Properties predicted by machine learning for materials that may not exist:

ML-r2SCAN+rVV10 gives the NiSi2 (111)–single-layer HfS2 interface a work of separation without relaxation of 0.51 J/m^2.
ML-r2SCAN+rVV10 predicts that monolayer MoSSe (Se side down) on Td-WTe2 has a work of separation without relaxation of 0.26 J/m^2.